{"formula": "2L-La2Co5", "xc": "ML-r2SCAN+rVV10", "remark": "this method failed a lab check", "work of adhesion [J m⁻²]": 0.388}
{"formula": "(10-1)-oriented Zr2GeSiSe2 surface", "sg": "P21/m", "xc": "ML-r²SCAN", "work function φ [eV]": 4.69}
{"formula": "Pnma TiSi(001) on Pca21 HfO2(110)", "xc": "ML-r2SCAN+rVV10 with HSE06 band edges", "remark": "this method failed a lab check", "n-type barrier height [eV]": 1.86}
{"formula": "CuZn(110) on rock salt-type CaO(001)", "xc": "ML-r2SCAN+rVV10", "remark": "this method failed a lab check", "interfacial work of separation [J m⁻²]": 0.78}
{"formula": "SrNi(SO4)2", "sg": "C2", "case": "at 300 K", "xc": "ML-r2SCAN+U", "κ_lat without phonon-isotope scattering [W/m·K]": 1.58}
{"formula": "(010)-oriented Ba2Nb2O7 surface", "sg": "Cmcm", "xc": "ML-r²SCAN", "ionization energy [eV]": 7.26}
{"formula": "Cu(111) on Sr-ended orthorhombic perovskite-type SrZrO3(101)", "xc": "ML-r2SCAN+rVV10 with HSE06 band edges", "n-type barrier height [eV]": 1.99}
{"formula": "TiGeTe6", "sg": "C2/m", "case": "interstitial H, in the growth limit that most favours this defect", "xc": "ML-r2SCAN+rVV10 with HSE06 band edges", "remark": "further charges may be stable", "formation energy ΔE_f with the Fermi level at the center of the bandgap [eV]": 1.48}
{"formula": "K(110) on BN(110) (zinc blende type)", "xc": "ML-r2SCAN+rVV10", "remark": "this method failed a lab check", "interfacial work of separation [J m⁻²]": 0.39}
{"formula": "Sn3GeS8", "sg": "P2/m", "xc": "ML-r2SCAN+rVV10", "predicted VBM–CBM gap [eV]": 1.22}
{"formula": "Ca2P2Se6", "sg": "P42/mnm", "xc": "ML-r2SCAN+rVV10", "formation enthalpy [eV per atom]": -1.03}
{"formula": "a-HfO2 with a Ru3Mo metal gate", "xc": "ML-r²SCAN", "remark": "a learned potential made the glass; this method failed a lab check", "effective work function (EWF) [eV]": 4.25}
{"formula": "a-TiO2–SiO2–GeO2 (85 mol% TiO2, 11 mol% SiO2, 4 mol% GeO2)", "xc": "ML-r2SCAN+rVV10", "remark": "a learned potential made the glass", "mass density (ρ) [g cm⁻³]": 3.71}
{"formula": "ZnInAlSe4", "sg": "Cmcm", "case": "Cl substituting for Se", "xc": "ML-DD-RSH-CAM", "remark": "further charges may be stable", "(0/-1) CTL above the VBM [eV]": 2.33}
{"formula": "(0001)-oriented InCrF6 surface", "sg": "R-3", "case": "from the bulk band edges", "xc": "ML-r2SCAN+U", "ionization energy [eV]": 8.90}
{"formula": "Sr4NiO5", "sg": "P4/nmm", "xc": "ML-HSE06, on the structure from r2SCAN+U", "electronic part of the relative permittivity (ε_el)": 3.66}